Estimates, from a fitted model

# ML-estimated band gap energy [eV]; ML-estimated linear expansion coefficient [10⁻⁶/K]; ML-estimated average volume per atom [Å³]
Li₀.₀₇₉₂K₀.₀₀₀₈Ni₁.₀₁O₂, 0.93, 11.0, 10.46
HgI₀.₈Br₀.₂, 2.26, 56.5, 34.4
K₂TeI₄.₈Cl₁.₂, 1.52, 38.7, 39.3
NaV₂ZrTe₁₀, 0.24, 19.2, 29.2
Ba6Fe4In14O33, 2.28, 10.8, 13.65
ErGaTe₃, 0.82, 12.9, 31.5
EuH3, 1.99, 19.7, 11.55
Tb4Ti(TeO)4, 0.15, 14.8, 21.6
Cd4InB3O10, 3.34, 8.4, 11.73
Zn₄.₇₇GaSn₀.₂₃O₇, 3.09, 5.9, 11.68
Na3NbPb2Se6, 1.33, 20.0, 26.1
AsTe₀.₁I₂.₉, 2.16, 32.8, 40.1
Pb0.98Ba0.02S, 0.46, 21.0, 26.3
W₀.₈₇Nb₀.₁₃O₃, 2.95, 5.5, 14.19
Ca₀.₇Sn₀.₃S, 2.35, 15.3, 23.8
Cs₁.₉₆Rb₀.₀₄P₂PdSe₆, 1.64, 25.9, 31.4